Approximate values: calculated results with some random noise added.

Note that the approximate HSE06 hybrid DFT migration energy along [0 1 0] for P_{i} migration in orthorhombic yttrium(III) fluoride (Pnma, 5+ charge state) (remark: 1 of the search's elastic bands or relaxations gave no result, which could hide a lower path) is 3.22 eV.
The approximate PBE0 complex binding energy (O_{N}^-1 + O_{N}^-1 ⇌ (O_{N}–O_{N})^-2, positive if bound) for the O_{N}-O_{N} complex in w-aluminium nitride is 0.8 eV.
This section concerns the Sb-on-Si substitution with 1 Ti, 2 Ge and 2 Si neighbours at the a-Ti0.62(Si,Ge)0.38-on-Si0.5Ge0.5 contact (layer 2, site 3, sample 2), whose ΔE_seg (bulk reference) in approximate HSE06+SOC is -1.60 eV.
As for diffusion of the Ti_{Ta}-V_{Ta} complex in bcc elemental tantalum (Im-3m), the formation energy of a vacancy with approximate r2SCAN meta-GGA comes out at 3.20 eV.
For the max. ETS over solute jumps of diffusion of the Cu_{Cd}-V_{Cd} complex in zincblende cadmium(II) telluride (F-43m, 3- charge state) (remark: The guest and the vacancy have formal charges of one sign, so they may repel, and be kept together only by the definition), approximate r2SCAN meta-GGA yields about 0.8 eV.
Turning to the β-BaO2H2 (001)/tetragonal AgAuF4 (112) interface, the approximate r²SCAN+rVV10 work of separation amounts to about 0.9 J/m².
If approximate HSE06 hybrid DFT is used for the K_{Sn}-Ga_{Sn} complex in alpha-tin(II) oxide (P4/nmm), the resulting complex binding energy (neutral pair from neutral constituents, positive if bound) is 0.24 eV.
The predicted max. ETS over solute jumps for F migration by the vacancy mechanism in La2O3 (P-3m1, hexagonal, on O's site, paired with a vacancy of O, charge +1) (remark: At the highest saddle the closed shell isn't the lowest electronic state; In r2SCAN a state with 2 unpaired electrons is lower at the lowest form or the saddle, and no path was calculated in it), using approximate r2SCAN meta-GGA, is about 1.5 eV.
